# Machine-learning estimates for known or invented materials (not calculations)

formula, space group, case, theory, remark, transition level above valence band (+1/0) [eV]
Ca3In2As4, "C2, No. 5", indium antisite on the arsenic site, ML-DFT-HSE06, further charges may be stable, 0.26
Hf3N4, "I-43d, No. 220", tantalum dopant on a hafnium site, ML-DFT-HSE06, further charges may be stable, 1.92